amorphous Ga62Ge21W17 oxide by ML-r2SCAN+rVV10 (remark: a learned potential made the glass) => density 5.07 g/cm³
Fm-3m K2Pt (111)/Fd-3m Si (111) interface by ML-r2SCAN+rVV10 (remark: this method failed a lab check) => work of separation 1.26 J/m²
amorphous Zn0.42Si0.33Te0.25Ox by ML-r2SCAN+rVV10 (remark: a learned potential made the glass) => density 4.38 g/cm³
Sc2Pt2Si3 (Cmcm) by ML-r²SCAN => plasma frequency 2.41 eV
Sr2ScCoO5 (Cmc21), (010) surface, from the bulk band edges by ML-HSE => ionization potential 6.49 eV
La2SiAs(111) surface (Cmcm) by ML-r2SCAN+rVV10 => work function 3.10 eV
Sn2NbAsV6O24 (R3) by ML-G0W0 with spin-orbit coupling => estimated band gap 4.53 eV
Pb2V2O7 (lead pyrovanadate) (P21/c), vanadium self-interstitial, defect formation energy minimized over growth conditions by ML-r2SCAN with HSE06 band edges (remark: further charges may be stable) => formation energy with Fermi level in mid gap 1.31 eV
Ca3SnH2 (Cmcm) by ML-r²SCAN => electron effective mass 0.29 m_e
ordered Cd0.5Zn0.5S (Pmn21), Cd self-interstitial (Cd_{i}) by ML-r2SCAN+rVV10 with HSE06 band edges (remark: further charges may be stable) => transition level above valence band (+1/0) 2.13 eV
PtTe3(0001) surface (R-3m) by ML-r2SCAN+rVV10 => work function 4.71 eV
Ge3N4 (germanium nitride) (Fd-3m), Ge vacancy (V_{Ge}) by ML-HSE (remark: further charges may be stable) => transition level above valence band (+1/0) 1.43 eV